compound, method, remark, conduction band step from the first layer to the second layer [eV]
Ca₀.₅Pb₀.₅GeO₃/LaAl₀.₅Sc₀.₅O₃ interface on CaSn₀.₂₅Ti₀.₇₅O₃(001), an ML model of a dielectric-dependent hybrid+SOC, this method failed a lab check, 3.63
LaScO3/BaSn0.5Ge0.5O3 on PrScO3(001), an ML model of a dielectric-dependent hybrid+SOC, this method failed a lab check, -4.04
LaGa₀.₂₅Y₀.₇₅O₃/Ba₀.₅Ca₀.₅SnO₃ interface on LaScO₃(001), an ML model of a dielectric-dependent hybrid+SOC, this method failed a lab check, -3.25
PbHf₀.₂₅Sn₀.₇₅O₃/BaSn₀.₅Ge₀.₅O₃ interface on NdScO₃(001), an ML model of a dielectric-dependent hybrid+SOC, this method failed a lab check, -2.23
β-Al₁.₂₅Ga₀.₇₅O₃/β-Al₁.₅Ga₀.₅O₃ interface on β-Al₁.₅In₀.₂₅Ga₀.₂₅O₃(001), an ML model of a dielectric-dependent hybrid+SOC, this method failed a lab check, 0.18
β-Al1.5In0.25Ga0.25O3/β-Al0.75Ga1.25O3 on β-Al0.5Ga1.5O3(010), an ML model of a dielectric-dependent hybrid+SOC, this method failed a lab check, -0.17
β-Al₀.₇₅In₀.₂₅GaO₃/β-Al₀.₅In₀.₅GaO₃ interface on β-Ga₂O₃(−201), an ML model of a dielectric-dependent hybrid+SOC, this method failed a lab check, -0.42
Ca₀.₅Pb₀.₅TiO₃/KTa₀.₅Sb₀.₅O₃ interface on NdGaO₃(001), an ML model of a dielectric-dependent hybrid+SOC, this method failed a lab check, 1.29